Calculated results with some random noise added

m-hafnium oxide, nearest-neighbor Sr_Hf–W_Hf pair | approximate DFT-HSE06 | pairing energy ((Sr_Hf–W_Hf)′′′ from Sr_Hf′′ + W_Hf′, positive if bound) -0.55 eV
InGaZnO4 (P2/m), Sn on Ga's site next to Zn on Ga's site, an ordered alloy | approximate DFT-HSE06 | pairing energy (neutral defects, positive if bound) 2.32 eV
zinc-blende SiGe (F-43m), Sb on Si's site next to a vacancy of Ge, an ordered alloy | approximate DFT-HSE06 (remark: Sb_Si–v_Ge(-1) can rearrange into a lower defect; Sb_Si–v_Ge can rearrange into a lower defect; v_Ge(-2) can rearrange into a lower defect) | pairing energy ((Sb_Si–V_Ge)′ from Sb_Si^{•} + V_Ge′′, positive if bound) 1.99 eV
baddeleyite (zirconia), nearest-neighbor Hf_Zr–Ta_Zr pair | approximate DFT-HSE06 | pairing energy (neutral defects, positive if bound) -1.01 eV
wurtzite gallium nitride (P63mc), nearest-neighbor Cd_Ga–Mn_Ga pair | approximate DFT-HSE06 | pairing energy ((Cd_Ga–Mn_Ga)^{•} from Cd_Ga^{×} + Mn_Ga^{•}, positive if bound) 1.02 eV
zinc-blende gallium phosphide (F-43m), nearest-neighbor Mg_Ga–O_P pair | approximate DFT-HSE06 | pairing energy (neutral defects, positive if bound) 2.55 eV
diamond cubic Si (Fd-3m), P on Si's site next to P on Si's site | approximate DFT-HSE06 | pairing energy ((P_Si–P_Si)^{×} from P_Si^{•} + P_Si^{•} + 2 e⁻, positive if bound) 0.17 eV
carbon (Fd-3m), nearest-neighbor O_C–P_C pair | approximate DFT-HSE06 | pairing energy ((O_C–P_C)^{×} from O_C′ + P_C^{•}, positive if bound) 3.15 eV
diamond-cubic Ge (Fd-3m), Bi on Ge's site next to interstitial O | approximate DFT-HSE06 (remark: the host may rearrange around Bi_Ge–O_i(-1)) | pairing energy ((Bi_Ge–O_i)′ from Bi_Ge^{•} + O_i^{×} + 2 e⁻, positive if bound) -0.04 eV
4H-silicon carbide, nearest-neighbor S_C–H_i pair | approximate DFT-HSE06 (remark: S_C–H_i(+3) is lower with its parts further apart) | pairing energy ((S_C–H_i)^{•••} from S_C^{••} + H_i^{•}, positive if bound) -0.42 eV
HZO (Pc), nearest-neighbor Al_Zr–N_O pair, ordered alloy phase | approximate DFT-HSE06 | pairing energy (neutral defects, positive if bound) 1.76 eV
periclase (magnesium oxide), nearest-neighbor Al_Mg–N_O pair | approximate DFT-HSE06 (remark: Al_Mg–N_O(+4) may not be converged) | pairing energy ((Al_Mg–N_O)^{••••} from Al_Mg^{•} + N_O^{•••}, positive if bound) -0.54 eV
sapphire (alumina), nearest-neighbor Hf_Al–Hf_Al pair | approximate DFT-HSE06 | pairing energy ((Hf_Al–Hf_Al)′′ from Hf_Al′ + Hf_Al′, positive if bound) 1.52 eV
wurtzite aluminum nitride, nearest-neighbor Hf_Al–Sc_Al pair | approximate DFT-HSE06 | pairing energy (EF at the VBM, positive if bound) 0.05 eV
α-quartz silica, nearest-neighbor Sn_Si–Cu_i pair | approximate DFT-HSE06 | pairing energy ((Sn_Si–Cu_i)^{•} from Sn_Si^{×} + Cu_i^{•}, positive if bound) 0.22 eV